Predictions of a model fitted to DFT for materials that may not exist

Within ML-r²SCAN+rVV10, amorphous Sn49Mg28Al23 oxide (remark: a learned potential made the glass) is found to have a Young's modulus (Y) of 136 GPa. AgMoO3H in C2/m was studied in ML-r2SCAN meta-GGA (remark: without LO-TO splitting), where its maximum zone-center phonon frequency (no LO-TO splitting) equals 3112 cm⁻¹. Within ML-HSE06 hybrid DFT, AuSbS₂(011̄2) surface in R3̄m, rhombohedral (from the bulk band edges) is found to have an ionization potential (IP) of 5.59 eV. Cd₂Ca₂P₂O(001) surface in I4/mmm, tetragonal (from the bulk band edges) was studied in ML-HSE06 hybrid DFT, where its ionization potential (IP) equals 3.99 eV. Within ML-r²SCAN with HSE06 band edges, P on Si's site in Sr2SiO4 in P21/c (in the growth that favours it most) (remark: further charges may be stable) is found to have a formation energy ΔEf with the Fermi level at the center of the bandgap of -0.63 eV. Within ML-r²SCAN+rVV10 with HSE06 band edges, Ni(001) on Zr-ended CaZrO3(010) (orthorhombic perovskite structure) is found to have a φBn of 2.39 eV. Within ML-r²SCAN+U, RbFeSiGe2O8 in P-1 is found to have a G-modulus of 23.9 GPa. Within an ML model of a dielectric-dependent hybrid + SOC, the PbSnO₃/Ba₀.₅Ca₀.₅Zr₀.₂₅Hf₀.₇₅O₃ interface on LaInO₃(001) (remark: this method failed a lab check) is found to have a valence band offset ΔEv (positive if lower in Ba₀.₅Ca₀.₅Zr₀.₂₅Hf₀.₇₅O₃) of 0.86 eV. Within ML-r²SCAN+rVV10 with HSE06 band edges, R-3m B6As(10-11) on F-43m ZnTe(110) is found to have a valence band offset ΔEv (positive if lower in ZnTe) of -0.66 eV. Sr5Ag4Zn in P4/mmm was studied in ML-r2SCAN meta-GGA, where its plasma frequency equals 4.93 eV. P-6m2 NbN(10-10) on Cmcm La3Sb4(001) was studied in ML-r²SCAN+rVV10 (remark: this method failed a lab check), where its work of interfacial separation equals 1.45 J m⁻². Within ML-r²SCAN+rVV10, lithium dimolybdate in Cmc2₁, orthorhombic is found to have a conduction-band effective mass of 2.43 m0. BaSr2Sc12Ru3 in P4/mmm was studied in ML-r2SCAN meta-GGA, where its plasma frequency equals 1.81 eV. Within ML-r²SCAN with HSE06 band edges, a Pt₂Sn₃ contact to InAlAs₂(001) (remark: this method failed a lab check) is found to have a φBn of 0.65 eV. A dilute W solute in Sn in I41/amd was studied in ML-r2SCAN meta-GGA, where its dissolution energy from the elemental solute equals 3.08 eV. Within ML-r²SCAN+rVV10 with HSE06 band edges, SnSe₂ monolayer supported on MoSi₂(110) (remark: this method failed a lab check) is found to have a φBn of 0.10 eV.